Output of a DFT surrogate for real and hypothetical materials

Calculations on P4/nmm Ba2OTe(001) on Fm-3m GeTe(100), fit 3 with ML-r²SCAN+rVV10 (remark: this method failed a lab check) yield a work of separation (WoS) of 0.46 J/m2.
With ML-r²SCAN+rVV10, we obtain for Cu₂ZnGeS₄ (001) covered by RhSi (100) (remark: this method failed a lab check) a work of separation (WoS) of 1.18 J/m2.
With ML-r²SCAN+rVV10, we obtain for I4/mmm TaNi2(110) on I4/mcm FeSn2(110) (remark: this method failed a lab check) a work of separation (WoS) of 3.10 J/m2.
Calculations on rhombohedral AlF<sub>3</sub>(10-11) on top of rhombohedral Cr<sub>2</sub>O<sub>3</sub>(0001) with ML-r²SCAN+rVV10 (remark: this method failed a lab check) yield a work of separation (WoS) of 1.39 J/m2.
With ML-r²SCAN+rVV10, we obtain for rhombohedral BaTiF<sub>6</sub>(11-20) on top of hexagonal AlN(10-10) (remark: this method failed a lab check) a work of separation (WoS) of 1.09 J/m2.
With ML-r²SCAN+rVV10, we obtain for Cmcm KCuO2(110) on Ibam SiSe2(010) (remark: this method failed a lab check) a work of separation (WoS) of 0.18 J/m2.
With ML-r²SCAN+rVV10, we obtain for orthorhombic PtGe(001) on top of tetragonal BaO<sub>2</sub>(001) (remark: this method failed a lab check) a work of separation (WoS) of 0.99 J/m2.
With ML-r²SCAN+rVV10, we obtain for trigonal TiSe<sub>2</sub>(0001) on top of hexagonal Dy(0001) (remark: this method failed a lab check) a work of separation (WoS) of 2.58 J/m2.